Machine-learning estimates for possibly hypothetical materials (not calculations)

ML-DFT-r2SCAN run on YbMgCu₂Pd₂Rh₂ in I4̄m2 finished: intraband plasma frequency = 3.23 eV
ML-DFT-r2SCAN run on PtTi6N4 in Cmcm finished: intraband plasma frequency = 3.11 eV
ML-DFT-r2SCAN run on ThMgSc₃Cu₂ in P4₂/mnm finished: intraband plasma frequency = 2.21 eV
ML-DFT-r2SCAN run on Hf₄Zr₂Co₄P₇ in Imm2 finished: intraband plasma frequency = 1.95 eV
ML-DFT-r2SCAN run on Mn₂AlB₂ in P4/mbm finished: intraband plasma frequency = 2.71 eV
ML-DFT-r2SCAN run on Sc₂Ru₂Si₂C in C2/m finished: intraband plasma frequency = 3.21 eV
ML-DFT-r2SCAN run on VCuTi₂ in P6̄ finished: intraband plasma frequency = 2.39 eV
ML-DFT-r2SCAN run on Co₄Zn₃Ge in P4/mmm finished: intraband plasma frequency = 3.74 eV
ML-DFT-r2SCAN run on Al₄RuPd₃ in P4/mmm finished: intraband plasma frequency = 5.67 eV
ML-DFT-r2SCAN run on Pt₂CuGe₄ in R3̄m finished: intraband plasma frequency = 5.94 eV
ML-DFT-r2SCAN run on BaVSe₃ in P6₃/mmc finished: intraband plasma frequency = 1.70 eV
ML-r2SCAN+rVV10 run on Sr2ZnAs in Pmmm finished: intraband plasma frequency = 2.76 eV
ML-r2SCAN+rVV10 run on Ag2BiAsS4 in P2/m finished: intraband plasma frequency = 0.78 eV
ML-DFT-r2SCAN run on Mg₃RhSn in Cmcm finished: intraband plasma frequency = 4.34 eV
ML-DFT-r2SCAN run on ZnTaP in P3̄m1 finished: intraband plasma frequency = 3.56 eV
ML-DFT-r2SCAN run on Ag₅OSr₅ in P1 finished: intraband plasma frequency = 2.38 eV
ML-DFT-r2SCAN run on Sc₈Ru₂In in Imm2 finished: intraband plasma frequency = 1.58 eV
ML-r2SCAN+rVV10 run on Mn₅AgAs₂ in Pmmn finished: intraband plasma frequency = 2.03 eV
ML-DFT-r2SCAN run on Ca₃Zn₂In in Cm finished: intraband plasma frequency = 3.45 eV
ML-DFT-r2SCAN run on Zr₆FeCo in Amm2 finished: intraband plasma frequency = 2.26 eV
ML-r2SCAN+U run on BaSrNdAmNi4O10 in P3m1 finished: intraband plasma frequency = 1.05 eV
ML-DFT-r2SCAN run on WGeSi in P3₂12 finished: intraband plasma frequency = 1.94 eV
ML-DFT-r2SCAN run on SrCaMg₂ in P4/mmm finished: intraband plasma frequency = 4.92 eV
ML-DFT-r2SCAN run on BaYPt₄ in F4̄3m finished: intraband plasma frequency = 4.19 eV